Estimated by a model fitted to DFT

formula & symmetry & system & theory & result \\
\hline
monoclinic HfO$_2$ & P2$_1$/c, #14 & N$_{i}$-K$_{i}$ pair & surrogate HSE06 & pairing energy (positive = bound) for K$_{i}^{+1}$ + N$_{i}^{+1}$ ⇌ (K$_{i}$-N$_{i}$)$^{+2}$ 0.06 eV \\
4H-SiC & P6$_3$mc, #186 & H$_{i}$-Sn$_{C}$ pair & surrogate HSE06 & pairing energy (positive = bound) for neutral defects 0.65 eV \\
wurtzite AlN & P63mc & Ge on Al's site next to Mn on Al's site & surrogate HSE06 & pairing energy (positive = bound) for Ge$_{Al}^{+1}$ + Mn$_{Al}^{-1}$ ⇌ (Ge$_{Al}$-Mn$_{Al}$)$^{0}$ 0.6 eV \\
wurtzite GaN & - & O$_{i}$-Sn$_{Ga}$ pair & surrogate HSE06 & pairing energy (positive = bound) for Sn$_{Ga}^{+1}$ + O$_{i}^{-2}$ ⇌ (Sn$_{Ga}$-O$_{i}$)$^{-1}$ 1.06 eV \\
sapphire (Al$_2$O$_3$) & - & Si$_{Al}$-P$_{Al}$ pair & surrogate HSE06 & pairing energy (positive = bound) for P$_{Al}^{-4}$ + Si$_{Al}^{-1}$ ⇌ (P$_{Al}$-Si$_{Al}$)$^{-5}$ 1.18 eV \\